Estimates, from a fitted model

# ML-estimated shear modulus μ [GPa]; ML-estimated energy of formation [eV per atom]; ML-estimated bulk modulus [GPa]; ML-estimated room-temperature thermal conductivity [W/mK]; ML-estimated volume per atom V₀ [Å³]
Sm3MnGa3O10: 70, -2.96, 180, 2.7, 12.05
LiCrSiGeO6: 73, -2.50, 130, 4.1, 10.33
ZnFeSi2Pt2 [F-43m]: 70, -0.52, 190, 5.0, 13.97
BaV2F12: 12.7, -3.07, 21, 1.2, 14.49
Hf3GeC2: 125, -1.00, 200, 28, 14.50
PrNd4Co3O12: 79, -2.85, 170, 2.4, 11.97
Y4In23Ni6: 34.6, -0.37, 74, 37, 21.3
Rh7Mo6: 120, -0.20, 280, 27, 14.39